| compound | symmetry | case | theory | result |
|---|---|---|---|---|
| SrTbEuNiO₅ | P1̄ | - | ML-r2SCAN+U | mean electron effective mass 16.9 m_e |
| RhNi₂Au₃Be₄ | Amm2 | (001) slab | an ML model of the study of adsorption in HSE06+D4 (starting from r2SCAN's structures) | adsorption energy of O by HSE06+D4 0.80 eV |